orthorhombic Ca3Re2AuF19 (No. 18) / ML-HSE06 / estimated direct band gap: 2.50 eV
orthorhombic YMg2Ga3Pt (No. 63) / ML-r²SCAN / SOC-corrected cohesive energy: 3.60 eV per atom